Output of a DFT surrogate for possibly hypothetical materials (not calculations).

Calculations on the Sc–Sn antisite pair in GaScSn in #62 (charge: 0) with ML-DFT (r2SCAN) yield an energy to exchange two nearby atoms of 1.6 eV.
With ML-DFT (r2SCAN), we obtain for the As–Ca antisite pair in AsCaP2 in #2 (charge: 0) an energy to exchange two nearby atoms of 2.7 eV.
Calculations on the Ta–Ni antisite pair in Ni3Ta2Zn in #99 (charge: 0) with ML-DFT (r2SCAN) yield an energy to exchange two nearby atoms of 1.5 eV.
Calculations on the Si–Ni antisite pair in Hf6NiSi2 in #189 (charge: 0) with ML-DFT (r2SCAN) yield an energy to exchange two nearby atoms of 1.2 eV.
With ML-DFT (r2SCAN), we obtain for the Sc–Ag antisite pair in Ag4GdScSnY in #146 (charge: 0) an energy to exchange two nearby atoms of 0.9 eV.
With ML-DFT (r2SCAN), we obtain for Nb and Sn on each other's sites in Nb3Sn in Pm-3n (charge: 0) an energy to exchange two nearby atoms of 0.6 eV.
Calculations on the Ba–Ni antisite pair in Ba3NiS6 in #182 (charge: 0) with ML-DFT (r2SCAN) yield an energy to exchange two nearby atoms of 3.3 eV.
With ML-DFT (r2SCAN), we obtain for the Zn–Rb antisite pair in O4RbVZn in #74 (charge: 0) an energy to exchange two nearby atoms of 2.9 eV.
With ML-DFT (r2SCAN), we obtain for Hg and Os on each other's sites in Y5Os4Hg in P4/mmm (charge: 0) an energy to exchange two nearby atoms of 0.1 eV.
With ML-DFT (r2SCAN), we obtain for the In–Sr antisite pair in In2O6Sr3 in #143 (charge: 0) an energy to exchange two nearby atoms of 1.3 eV.
With ML-DFT (r2SCAN), we obtain for the Cr–P antisite pair in CoCrP in #189 (charge: 0) an energy to exchange two nearby atoms of 2.9 eV.
With ML-DFT (r2SCAN), we obtain for the Ga–Lu antisite pair in L12 Ga3Lu (charge: 0) an energy to exchange two nearby atoms of 2.7 eV.
Calculations on the Nd–Ge antisite pair in Ge2Nd2O7 in #12 (charge: 0) with ML-DFT (r2SCAN) yield an energy to exchange two nearby atoms of 3.5 eV.
With ML-DFT (r2SCAN), we obtain for the H–Lu antisite pair in H5Lu4NO2 in #111 (charge: 0) an energy to exchange two nearby atoms of 6.7 eV.
With ML-r²SCAN+rVV10, we obtain for the As–Te antisite pair in AsClO3Te in #14 (charge: 0) an energy to exchange two nearby atoms of 1.3 eV.
Calculations on Se and Sr on each other's sites in SrSe in Pm-3m (charge: 0) with ML-DFT (r2SCAN) yield an energy to exchange two nearby atoms of 4.5 eV.